formula; symmetry; method; specific surface energy [J/m2]
(001) AlTi8C4 surface; I4/m; ML-r2SCAN meta-GGA; 2.0
(20-21) CsUTe2 surface; P63/mmc; ML-r2SCAN+rVV10; 0.5